Values estimated by a neural network for real and hypothetical materials (not calculations)

Calculations on Fd-3m Mg2GeO4(110) on Pm-3m NbIr3(110) with ML-r2SCAN+rVV10 (remark: this method failed a lab check) yield a W$_{sep}$ of 3.0 J/m^2.
Calculations on the rhombohedral MoS$_2$(0001)/cubic Si(100) interface, coincidence cell 4 with ML-r2SCAN+rVV10 (remark: this method failed a lab check) yield a W$_{sep}$ of 0.6 J/m^2.
With ML-r2SCAN+rVV10, we obtain for the ilmenite-type CaSnO$_3$(0001)/tetragonal TaTe$_4$(100) interface (remark: this method failed a lab check) a W$_{sep}$ of 0.3 J/m^2.
With ML-r2SCAN+rVV10, we obtain for I4/mmm Ba2SnO4(001) on Fm-3m BaO(100) (remark: this method failed a lab check) a W$_{sep}$ of 1.0 J/m^2.
With ML-r2SCAN+rVV10, we obtain for Pn-3m Cu2O(111) on I-4 ZnGa2S4(100) (remark: this method failed a lab check) a W$_{sep}$ of 0.9 J/m^2.
Calculations on the cubic BaO(100)/oP$_{10}$-CrB$_4$(100) interface with ML-r2SCAN+rVV10 (remark: this method failed a lab check) yield a W$_{sep}$ of 2.1 J/m^2.
Calculations on the orthorhombic Au$_2$O$_3$(100)/TiSi$_2$(001) [Cmcm] interface, coincidence cell 2 with ML-r2SCAN+rVV10 (remark: this method failed a lab check) yield a W$_{sep}$ of 5.1 J/m^2.
Calculations on P3221 SiO2(10-10) on Pnna SnWO4(010) with ML-r2SCAN+rVV10 (remark: this method failed a lab check) yield a W$_{sep}$ of 1.7 J/m^2.